These calculated values have been blurred a little, so none is exact

{"formula": "bixbyite Sc₂O₃", "case": "fluorine–silicon defect pair (FO–SiSc)", "xc": "approximate hybrid DFT (HSE06)", "binding energy of the complex (Fermi energy at the conduction band edge, energy cost of separating the pair) [eV]": 1.16}
{"formula": "4H-SiC", "sg": "P6₃mc", "case": "scandium–oxygen defect pair (Sc_Si–Oᵢ)", "xc": "approximate hybrid DFT (HSE06)", "binding energy of the complex (Sc_Si′ + Oᵢ× -> (Sc_Si–Oᵢ)′, energy cost of separating the pair) [eV]": 0.88}
{"formula": "monoclinic HfO₂", "sg": "P2₁/c", "case": "carbon–tantalum defect pair (CO–TaHf)", "xc": "approximate hybrid DFT (HSE06)", "(-1/+2) CTL above the VBM [eV]": 2.94}
{"formula": "C-type Y₂O₃", "case": "aluminum–germanium defect pair (AlY–GeY)", "xc": "approximate hybrid DFT (HSE06)", "binding energy of the complex (neutral pair from neutral constituents, energy cost of separating the pair) [eV]": 1.4}
{"formula": "beta-Ga2O3", "sg": "C2/m", "case": "In on Ga's site next to a vacancy of Ga", "xc": "approximate hybrid DFT (HSE06)", "remark": "In_Ga–v_Ga(-3) may not be converged; In_Ga–v_Ga can rearrange into a lower defect", "(-3/-2) CTL above the VBM [eV]": 2.58}
{"formula": "alpha-quartz SiO₂", "case": "magnesium–hydrogen defect pair (Mg_Si–Hᵢ)", "xc": "approximate hybrid DFT (HSE06)", "remark": "Mg_Si–H_i(-3) is lower with its parts further apart; the host may rearrange around Mg_Si–H_i(-3); Mg_Si–H_i(-3) may not be converged", "(-3/-1) CTL above the VBM [eV]": 7.7}
{"formula": "wurtzite GaN", "sg": "P63mc", "case": "Fe on Ga's site next to interstitial F", "xc": "approximate hybrid DFT (HSE06)", "remark": "Fe_Ga–F_i can rearrange into a lower defect", "(-1/0) CTL above the VBM [eV]": 1.62}
{"formula": "α-quartz GeO₂", "case": "Brᵢ diffusion, q=-1", "xc": "approximate DFT (r2SCAN)", "energy barrier for migration along [0 0 1] [eV]": 0.36}
{"formula": "A-La₂O₃", "case": "germanium–nitrogen defect pair (GeLa–NO)", "xc": "approximate hybrid DFT (HSE06)", "remark": "the host may rearrange around Ge_La–N_O(-2)", "(-2/0) CTL above the VBM [eV]": 3.7}
{"formula": "bixbyite In₂O₃", "case": "V_O-mediated N_O diffusion, q=+1", "xc": "approximate DFT (r2SCAN)", "ΔE_m for 3D migration [eV]": 1.54}
{"formula": "BN", "sg": "P63/mmc", "case": "Si migration by the interstitial mechanism, hexagonal, charge +2", "xc": "approximate DFT (r2SCAN)", "migration energy barrier E_m parallel to the (0 0 1) plane [eV]": 0.43}
{"formula": "α-Al₂O₃", "case": "chlorine–magnesium defect pair (ClO–MgAl)", "xc": "approximate hybrid DFT (HSE06)", "binding energy of the complex (Fermi energy at mid-gap, energy cost of separating the pair) [eV]": 0.75}
{"formula": "cubic diamond (C)", "case": "boron–oxygen defect pair (BC–OC)", "xc": "approximate hybrid DFT (HSE06)", "binding energy of the complex (Fermi energy at the conduction band edge, energy cost of separating the pair) [eV]": 0.42}
{"formula": "ordered zinc-blende InGaAs₂", "case": "Brᵢ diffusion, q=-1", "xc": "approximate DFT (r2SCAN)", "migration energy barrier E_m parallel to the (0 0 1) plane [eV]": 0.63}
{"formula": "HfZrO₄", "sg": "Pc", "case": "nitrogen–yttrium defect pair (NO–YHf), ordered alloy", "xc": "approximate hybrid DFT (HSE06)", "binding energy of the complex (N_O••• + Y_Hf′ -> (N_O–Y_Hf)••, energy cost of separating the pair) [eV]": 0.07}
{"formula": "sinoite (Si₂N₂O)", "case": "carbon–hydrogen defect pair (C_N–Hᵢ)", "xc": "approximate hybrid DFT (HSE06)", "remark": "C_N–H_i(-2) is lower with its parts further apart", "(-2/0) CTL above the VBM [eV]": 5.19}
{"formula": "baddeleyite (ZrO₂)", "case": "magnesium–magnesium defect pair (MgZr–MgZr)", "xc": "approximate hybrid DFT (HSE06)", "remark": "the host may rearrange around Mg_Zr–Mg_Zr(-1)", "(-2/-1) CTL above the VBM [eV]": 1.58}
{"formula": "Si", "case": "bismuth–tellurium defect pair (BiSi–TeSi)", "xc": "approximate hybrid DFT (HSE06)", "binding energy of the complex (Fermi energy at the conduction band edge, energy cost of separating the pair) [eV]": 0.97}
{"formula": "CdTe", "case": "tellurium divacancy (VTe–VTe)", "xc": "approximate hybrid DFT (HSE06)", "binding energy of the complex (V_Te× + V_Te× -> (V_Te–V_Te)×, energy cost of separating the pair) [eV]": 0.58}
{"formula": "β-Si3N4", "sg": "P63/m", "case": "O on N's site next to a vacancy of N", "xc": "approximate hybrid DFT (HSE06)", "remark": "O_N–v_N(+4) may not be converged; at or just beyond a band edge in HSE06", "(+2/+4) CTL above the VBM [eV]": -0.18}
{"formula": "zircon (ZrSiO₄)", "case": "nitrogen–yttrium defect pair (NO–YZr)", "xc": "approximate hybrid DFT (HSE06)", "binding energy of the complex (Fermi energy at mid-gap, energy cost of separating the pair) [eV]": -1.08}
{"formula": "2H-MoS₂", "case": "selenium–titanium defect pair (SeS–TiMo)", "xc": "approximate hybrid DFT (HSE06)", "binding energy of the complex (Se_S× + Ti_Mo′′ -> (Se_S–Ti_Mo)′′, energy cost of separating the pair) [eV]": 0.14}
{"formula": "Ge", "case": "Ptᵢ diffusion, q=0", "xc": "approximate DFT (r2SCAN)", "ΔE_m for 3D migration [eV]": 0.75}
{"formula": "GaSb", "case": "tellurium–vacancy defect pair (TeSb–VGa)", "xc": "approximate hybrid DFT (HSE06)", "(-1/0) CTL above the VBM [eV]": 0.19}